Crystal & Space group & System & Theory & Remark & Result \\
\hline
Sc17TiInB36Se2(102) surface & P4/mmm, #123 & - & ML-r2SCAN meta-GGA & - & surface energy 2.27 J/m2 \\
Cd0.3125Mg0.6875S0.9375Se0.0625–In0.125Ga0.875As0.875P0.125 heterointerface on a (001) Si0.21875Ge0.78125 substrate & - & - & ML-HSE06 + spin-orbit coupling & this method failed a lab check & electron barrier from the first layer into the second -0.17 eV \\
CuAsSe2(120) surface & Pca2_1, #29 & - & ML-r2SCAN+rVV10 & - & ionization energy 4.92 eV \\
HfMn8Sn7O32 & P1, #1 & - & ML-HSE06 hybrid DFT & - & electronic permittivity 5.55 \\
B6P2Pt15O & I4/mcm, #140 & - & ML-r2SCAN meta-GGA & without LO-TO splitting & top optical phonon 717 cm-1 \\
Ba4Ga5As & P3m1 & - & ML-r2SCAN meta-GGA & - & energy of formation -0.68 eV/atom \\
Rb3TaS2 & R-3c & at 300 K & ML-r2SCAN+rVV10 & - & isotopically pure lattice thermal conductivity 0.81 W/(m K) \\
amorphous Hf66Ba34 oxide & - & - & ML-r2SCAN+rVV10 & a learned potential made the glass & formation energy -3.60 eV/atom \\
Hg2W3O8 & P6_3mc, #186 & - & ML-HSE06, on the structure from r2SCAN+U & - & electronic permittivity in HSE06 6.21 \\
LaInO3–K0.5Ag0.5Ta0.25Nb0.75O3 heterointerface on a (001) KTaO3 substrate & - & - & an ML model of a dielectric-dependent hybrid + spin-orbit coupling & this method failed a lab check & electron barrier from the first layer into the second -2.02 eV \\
Ca2PdO4 & Pbam, #55 & - & ML-r2SCAN meta-GGA & - & electronic permittivity 5.71 \\
Li8TcO6 & R-3, #148 & - & ML-r2SCAN meta-GGA & - & bulk modulus 97 GPa \\
CrCoGePbF13 & C2 & - & ML-r2SCAN meta-GGA & - & estimated band gap 0.95 eV \\
In0.1875Al0.6875Ga0.125N–GaSb heterointerface on a (0001) ZnO substrate & - & - & ML-HSE06 + spin-orbit coupling & this method failed a lab check & hole barrier from the first layer into the second -2.05 eV \\
GaAs0.75P0.25/In0.3125Ga0.6875P on GaAs(001) & - & - & ML-HSE06 + spin-orbit coupling & this method failed a lab check & electron barrier from the first layer into the second 0.12 eV \\
Y3Pt3Sb4 & I-43d, #220 & vacancy on the Pt sublattice (V_Pt) & ML-HSE06 hybrid DFT & further charges may be stable & transition level above valence band (0/-1) 0.32 eV \\
Mg5CdSi4Se3S11 & P1 & - & ML-r2SCAN+rVV10 & - & shear modulus 18.6 GPa \\
SnS2 & Fd-3m & (210) surface, from the bulk band edges & ML-HSE06 hybrid DFT & - & ionization energy 6.94 eV \\
Ta5Si3 in contact with O-terminated diamond(001) & - & - & ML-r2SCAN with HSE06 band edges & this method failed a lab check & electron barrier 3.26 eV \\
Cu4ZnS3 & C2 & - & ML-r2SCAN meta-GGA & - & estimated band gap 0.50 eV \\
Co8GaGe & P4/m, #83 & - & ML-r2SCAN meta-GGA & - & mean linear thermal expansion at 300 K 12.5 ppm/K \\
Cu2TcI6 & P21/c & (101) surface & ML-r2SCAN+D4 & - & surface energy 0.14 J/m2 \\
amorphous La0.7Al0.15Hf0.15Ox & - & - & ML-r2SCAN+rVV10 & a learned potential made the glass & density 6.38 g/cm³ \\
KTa0.5Nb0.5O3–SrHfO3 heterointerface on a (001) SrTiO3 substrate & - & - & an ML model of a dielectric-dependent hybrid + spin-orbit coupling & this method failed a lab check & electron barrier from the first layer into the second 2.81 eV \\